To the reader: each result here is what a machine-learned model estimates the named functional would give, not a calculation or measurement. Some random noise has been added.

At the ML-estimated HSE06 level, the binding energy E_b (neutral pair from neutral constituents, positive means attraction) for vanadium on Si's site next to interstitial C in zinc-blende SiGe (F-43m, an ordered alloy) is 2.8 eV.
ML-estimated r2SCAN | Sb(0001)/CuAl2-type W₂B(101) with a sheet density of 3.9e14 Zr atoms per cm² between film and substrate (remark: not checked against measurements) | work of separation (relaxed, with the impurity staying on whichever surface gives the lower energy) | about 2.23 J m-2
[ML-estimated r2SCAN] The segregation energy (best interface site versus semiconductor bulk, negative values favour pile-up) for Sb occupying one Si site where HfGe meets Si(110) (remark: an idealized interface) is -1.38 eV.
In ML-estimated r2SCAN, the relaxed film-substrate work of separation associated with an overlayer of Sn(100) on rock salt-type VC(110) with 7.6e14 H atoms per square centimetre at the buried interface (remark: not checked against measurements) is 0.74 J m-2.
Q: What is the ML-estimated HSE06 binding energy Eb (neutral pair from neutral constituents, positive means attraction) for the Cr–Mn complex (CrSi–MnGe) in zinc-blende GeSi (an ordered alloy)? A: 2.08 eV.
The binding energy E_b (positive = bound) for neutral defects for a nitrogen–nitrogen defect pair (NAs–NAs) in gallium monoarsenide (GaAs), according to ML-estimated HSE06, is 0.1 eV.
At the ML-estimated HSE06 level, the attachment energy (one extra neutral interstitial joining a neutral cluster, positive if bound) for one Pd atom in an interstitial position added to a vacancy decorated with two Al on adjacent substitutional sites in Ge is about 3.4 eV.
